A fitted model's guesses for known or invented materials (not first-principles results):

- AcSiSe (space group P3m1): ML-r2SCAN heat of formation -1.4 eV per atom
- Ba2Al2Te5 (space group Cmc2_1, No. 36), O-for-Te substitution, growth conditions giving the lowest defect formation energy: ML-r2SCAN with HSE06 band edges (remark: further charges may be stable) defect formation energy at mid-gap 1.6 eV
- NaSr2Ge3O8(OH) (space group P-1), (100) surface: ML-r2SCAN ionisation energy 7.1 eV
- Si(111)–Fe3Si interface, with segregated Se: ML-r2SCAN with HSE06 band edges (remark: this method failed a lab check) φBn 0.4 eV
- film of Fm-3m Ir(111) on F-43m InP(110), lattice match 3: ML-r2SCAN+rVV10 (remark: this method failed a lab check) work of separation per unit area 2.7 J/m2
- Ca2Pt2Al (space group Immm, No. 71): ML-r2SCAN ωp 4.8 eV
- B7MnSb8K48 (space group P6_3mc, No. 186): ML-r2SCAN predicted band gap 0.0 eV
- bilayer Pb2Bi2S5: ML-r2SCAN+rVV10 (remark: this method failed a lab check) separation energy per unit area 0.29 J/m2
- Tb(HMnO2)3 (space group R3m, No. 160): ML-r2SCAN me* 0.6 m₀
- Mg3SrO4 (space group Cm, No. 8): ML-r2SCAN heat of formation -2.8 eV per atom
- In2GeSe (space group I-42d), Sb on Se's site: ML-r2SCAN+rVV10 with HSE06 band edges (remark: further charges may be stable) ε(0/-) − Ev 0.0 eV
- Pd(111) bonded to NiGe(210): ML-r2SCAN+rVV10 (remark: this method failed a lab check) interface separation energy 3.2 J/m2
- Zn15Cd2As2O36 (space group R-3, No. 148): ML-r2SCANh low-frequency dielectric constant 13
- C4H10N2O2 (space group I-4, No. 82): ML-r2SCAN+rVV10 me* 2.0 m₀
- Sc17TiIr6O36 (space group P3_1, No. 144): ML-r2SCAN me* 17 m₀
- zinc diphosphide (space group C2/m, No. 12): ML-r2SCAN+rVV10 heat of formation -0.2 eV per atom
- Ga2Ge2O7 (space group Fd-3, No. 203), Ga–Ge exchange defect, charge: 0: ML-r2SCAN site-exchange energy for two neighboring atoms 0.7 eV
- CaZnHf2O6(100) slab (space group Pmc2_1, No. 26): ML-r2SCAN ionisation energy 5.9 eV
- cadmium selenide (space group P6_3mc, No. 186), F-for-Se substitution: ML-r2SCAN+rVV10 with HSE06 band edges (remark: further charges may be stable) ε(0/-) − Ev 1.6 eV
- BiAsSe3 (space group Pbcm, No. 57): ML-r2SCAN and r2SCAN+rVV10 low-frequency dielectric constant 68
- C14H10O2N2Br2 (space group P-1, No. 2): ML-r2SCAN+rVV10 hole effective mass 6 m₀
- amorphous SiO2–HfO2 dielectric stack incorporating a layer of Ba–U–O with cation fractions of 50% Ba and 50% U: ML-r2SCAN (remark: a learned potential made the glass; this method failed a lab check; the HfO2 is largely crystalline) threshold voltage shift -0.60 V
- CaYIn4O8 (space group P42/m): ML-r2SCAN, from the Fermi surface average Drude plasma frequency 2.6 eV
- SiAlOxNy glass (Si:Al = 79:21, O:N = 62:38): ML-r2SCAN+rVV10 (remark: a learned potential made the glass) gravimetric density 2.7 g/cm^3
- As41Sb18Te41 glass: ML-r2SCAN+D3 (remark: a learned potential made the glass) formation energy 0.1 eV per atom
- ScTi9AlN9 (space group P-43m, No. 215): ML-r2SCAN predicted band gap 0.0 eV
- zirconium (space group P6_3/mmc, No. 194), Be in dilute solid solution: ML-r2SCAN impurity solution energy relative to its pure element 0.3 eV
- InP–HgZnTe (Hg fraction 0.0625) heterointerface grown on GaSb(001): ML-HSE06 + SOC (remark: this method failed a lab check) hole barrier from InP into Hg0.0625Zn0.9375Te -0.2 eV
- Cmce P(010) on a P-3m1 Mg3Sb2(10-11) substrate: ML-r2SCAN+rVV10 with HSE06 band edges hole barrier from P into Mg3Sb2 -0.4 eV
- amorphous Sc0.6Si0.4O1.7 on SiGe: ML-r2SCAN with hybrid band edges (remark: a learned potential made the glass; this method failed a lab check) electron barrier from SiGe into Sc0.6Si0.4O1.7 2.6 eV
- Fd-3m ZrW2(111) on Pm-3m SrTiO3(100): ML-r2SCAN+rVV10 (remark: this method failed a lab check) work of separation per unit area 3.3 J/m2
- ordered Ge1.5Sn1.5Cu (space group C2/m, No. 12): ML-r2SCAN predicted band gap 0.0 eV